Estimates, from a fitted model

Columns: ML-estimated band gap [eV]; ML-estimated energy of formation [eV/atom]
Ca0.2Sr1.8NiWO6 | 3.2, -2.6
Ba4As2S [I-42d] | 1.2, -1.5
Ba2CeGeO6 | 3.5, -3.1
Zn0.8Sr0.2O | 3.3, -2.0
Bi2Mo0.98Ru0.02O6 | 2.4, -1.7
K1.8Na0.2SiF6 | 9.8, -3.4
Pb0.77Sr0.23S [Fm-3m] | 1.2, -0.9
SnSe0.11S0.89 | 1.1, -0.50
BaS4P | 3.7, -1.2
K1.8Na0.2MnO2 | 2.7, -1.7
GdTlSe2 | 1.6, -1.5
Gd0.24Y2.76Si5N9O | 4.1, -1.7
Se0.4S0.6Br4 | 2.3, -0.15
Ga0.4B0.6N | 5.0, -1.0
K4Ge3Se14 | 2.0, -0.64
Si0.7Sn0.3 | 0.77, 0.05
CeS0.2O0.8F | 2.6, -4.0
Co2Ge0.8Si0.2O4 | 3.4, -1.7
Ba2RbBr5 | 6.1, -2.5
CuAs2H6O7 | 3.3, -1.1
KGdZnTe3 | 2.0, -1.2
Fe5Tb3S12 | 0.57, -1.2
WMg2SrN4 | 2.9, -1.0
Zr3La4O12 | 5.1, -3.9
K4Ga6CuSi3O18 | 3.6, -2.4
Li0.64Ag0.36AlSe2 | 3.3, -1.1
Cu3F3BiS3 [C2/m] | 1.1, -1.0
SnZnHg3S6 | 1.8, -0.44
Ga3K3Se20Sn7 | 2.0, -0.68
CrK2Se2O6 | 3.3, -1.7
Ba0.85Eu0.15CuSbSe3 | 1.4, -0.9
Ge2.96Sn0.04N4 | 3.2, -0.21